Machine-learning estimates, not calculations

Pm-3m ThRh3(111) on P63/mmc Ti2GaN(0001) by estimated r²SCAN+rVV10 -> work of interfacial separation 5.2 J m⁻²
P42/mnm CrO2(110) on Pbcm CaNb2O4(100) by estimated r²SCAN+rVV10 (remark: this method failed a lab check: work of separation) -> work of interfacial separation 2.5 J m⁻²